Crystal & Symmetry & Functional & Vibrational free energy (298 K) [meV/atom] \\
\hline
strontium terbium silver sulfide (SrTbAgS$_{3}$) & C2/m & ML-r²SCAN+rVV10 & -32 \\
Ta2C & P-3m1 & ML-DFT (r2SCAN) & 25 \\
BaCaB12 & R3m & ML-DFT (r2SCAN) & 100 \\
LaSi2NO4 & P-1 & ML-DFT (r2SCAN) & 68 \\
potassium cadmium oxide (K$_{6}$CdO$_{4}$) & R3m & ML-DFT (r2SCAN) & -19 \\
Li(Ni2)4 & P2/m & ML-r²SCAN+rVV10 & 5 \\
NaAlSn2O6 & C2/c & ML-r²SCAN+U & 44 \\
ScCd$_{2}$InTe$_{2}$Se$_{2}$ & Ibam & ML-DFT (r2SCAN) & -65 \\
strontium gold germanide (SrAuGe$_{3}$) & I4mm & ML-DFT (r2SCAN) & -50 \\
Pd$_{8}$Cu$_{3}$ intermetallic & C2/m & ML-DFT (r2SCAN) & -30 \\
Cd3SrBr8 & R-3m & ML-r²SCAN+rVV10 & -65 \\
Mn$_{3}$SnGe$_{4}$Se$_{2}$S$_{6}$ & R3m & ML-r²SCAN+rVV10 & -23 \\
TaAl$_{2}$VIr$_{4}$ intermetallic & P4/mmm & ML-DFT (r2SCAN) & -11 \\
neodymium dysprosium selenide (Nd$_{3}$DySe$_{6}$) & Fddd & ML-DFT (r2SCAN) & -46 \\
Na$_{3}$V(GeO$_{3}$)(ThO$_{4}$) & P2$_{1}$/m & ML-r²SCAN+U & 26 \\
Zn$_{3}$Te$_{2}$S & Cc & ML-r²SCAN+rVV10 & -32 \\
RaCaMgSi$_{2}$O$_{7}$ & P2$_{1}$ & ML-DFT (r2SCAN) & 51 \\
K$_{2}$FeOF$_{5}$ & Cmcm & ML-r²SCAN+U & 1 \\
Ge$_{9}$Te$_{4}$Se$_{6}$S & C2 & ML-r²SCAN+rVV10 & -46 \\
LaAgOSe & P4/nmm & ML-DFT (r2SCAN) & -30 \\
bismuth magnesium telluride (Bi$_{2}$Mg$_{3}$Te$_{6}$) & R3m & ML-r²SCAN+rVV10 & -57 \\
nickel orthosilicate spinel & - & ML-r²SCAN+U & 64 \\
magnesium bismuth nitride (Mg$_{3}$BiN) & Pm-3m & ML-DFT (r2SCAN) & 5 \\
Zn$_{3}$Te$_{2}$Se & Cc & ML-r²SCAN+rVV10 & -40 \\